Surrogate-model predictions

formula & theory & remark & work of interfacial separation [J/m²] \\
\hline
Zr$_{2}$Si (101)/TiSi$_{2}$ (001) [Cmcm] junction & estimated r2SCAN+rVV10 & - & 3.03 \\
AlP (100)/SrTiO$_{3}$ (110) junction & estimated r2SCAN+rVV10 & - & 1.21 \\
Ta$_{2}$Si (211)/Al (100) junction & estimated r2SCAN+rVV10 & - & 3.38 \\
ZnSe (100)/cubic PbTiO$_{3}$ (110) junction & estimated r2SCAN+rVV10 & - & 1.09 \\
P63/mmc MoSe2(0001) on Pnna BiTaO4(010) & estimated r2SCAN+rVV10 & - & 0.27 \\
Ta$_{2}$N (0001)/GaGeTe (0001) junction & estimated r2SCAN+rVV10 & this method failed a lab check: work of separation & 1.39 \\
TaNi$_{2}$ (110)/RbYS$_{2}$ (10$\bar{1}$4) junction & estimated r2SCAN+rVV10 & this method failed a lab check: work of separation & 1.29 \\
Hf$_{5}$Si$_{3}$ (10$\bar{1}$0)/MgPd (110) junction & estimated r2SCAN+rVV10 & - & 3.22 \\
P63mc Ru7B3(11-20) on P213 RuSi(110) & estimated r2SCAN+rVV10 & this method failed a lab check: work of separation & 4.67 \\
Mo$_{3}$Ge (100)/HfGeO$_{4}$ (001) junction & estimated r2SCAN+rVV10 & this method failed a lab check: work of separation & 1.84 \\
hexagonal MoTe$_{2}$ (0001)/PtAs$_{2}$ (110) junction & estimated r2SCAN+rVV10 & - & 0.37 \\
SrTe (100)/PbTe (110) junction & estimated r2SCAN+rVV10 & - & 0.41 \\